To the reader: each result here is what a machine-learned model estimates the named functional would give, not a calculation or measurement. Some random noise has been added.

For a vacancy with four Bi on neighbouring lattice sites in Si after capturing an extra Fe atom between lattice sites, the ML-predicted HSE neutral-interstitial binding energy is 0.68 eV.
Density functional theory with ML-predicted HSE puts the overall cluster binding energy (all species neutral, positive when more stable than the fully separated parts) for the vacancy-centred InGeV cluster in Si-I at 2.8 eV.
Result for Au (111) bonded to rock salt-structured NbN (001) with 9.4 F atoms per square nanometre in between (remark: not checked against measurements), ML-predicted r²SCAN level, relaxed interfacial work of separation: 0.2 J/m^2.
The ML-predicted HSE value of the pairing energy (neutral defects, energy released on pairing) for the Mg–B complex (Mg_Si–B_i) in diamond cubic Si (Fd-3m) is about 4.07 eV.
We report the ML-predicted HSE association energy (neutral defects, energy released on pairing) for the B-Bi pair (B_Ga–Bi_As) in GaAs as 0.6 eV.
What does ML-predicted HSE give for the binding energy of the complex (positive means attraction) for neutral defects of the Pt_{i}–v_{O} pair in zircon (ZrSiO4)? 5.08 eV.
The ML-predicted r2SCAN+rVV10 number for the work of adhesion (energy per area to part the interface into relaxed surfaces, leaving the impurity where the energy is lower) of a film of Ag (111) on ZrO2 (-111) (baddeleyite type) with 12.0 S atoms per square nanometre at the interface (remark: this method failed a lab check: a work of adhesion's change between two substrates) is 0.4 J/m^2.
Result for the O interstitial in the interfacial region of Mo3Ge/Si (110) (remark: an idealized interface), ML-predicted r²SCAN level, segregation energy (best interface site versus semiconductor bulk, negative values favour pile-up): -0.07 eV.
If you need the bulk-to-interface segregation energy for the Te_Si substitutional defect sitting between the Ti2AlN film and the Si (110) surface (remark: an idealized interface), ML-predicted r²SCAN gives -2.2 eV.
With the ML-predicted r²SCAN functional, the interface segregation energy (referenced to the dopant inside the semiconductor, negative if the best interface site attracts it) for the Ta_i defect placed at the Hf5Ge3 (Mn5Si3 type)-on-Si (111) interface (remark: an idealized interface) works out to -3.67 eV.
As for a single Sc interstitial in the interfacial region of HfRh3 (relaxed from COD 1537856)/Si (110) (remark: an idealized interface), the interfacial segregation energy with ML-predicted r²SCAN comes out at -2.90 eV.
In the case of ζ-Fe2N-structured W2C (101) covered first with 3/4 ML of O and then with Zn (0001) (remark: this method has passed no lab check, and failed one on pairs that react), the relaxed separation work from ML-predicted r2SCAN+rVV10 is 0.7 J/m^2.
In the case of rutile-structured SnO2 (110) covered first with 8.2 O atoms per square nanometre and then with Ti (0001) (remark: not checked against measurements), the film-substrate work of separation (including relaxation, with the impurity remaining on the surface where it is more stable) from ML-predicted r²SCAN is 4.5 J/m^2.
